Machine-learning estimates, not calculations

formula  method  W_sep [J m-2]
PdTe (10-10) on a NbIr (110) substrate  ML-estimated r2SCAN+rVV10  2.8